{"compound": "In0.125Al0.3125Ga0.5625N/CdO heterojunction, coherently strained to (10−10)-oriented GaN", "method": "ML-HSE06 + spin-orbit coupling", "remark": "this method failed a lab check", "band offset CBM(CdO) − CBM(In0.125Al0.3125Ga0.5625N) [eV]": -1.37}
{"compound": "ZnCdTe (Zn fraction 0.0625)/CdSeTe (Te fraction 0.8125) heterojunction, coherently strained to (110)-oriented Zn0.0625Cd0.9375Te", "method": "ML-HSE06 + spin-orbit coupling", "remark": "this method failed a lab check", "band offset CBM(CdSe0.1875Te0.8125) − CBM(Zn0.0625Cd0.9375Te) [eV]": -0.25}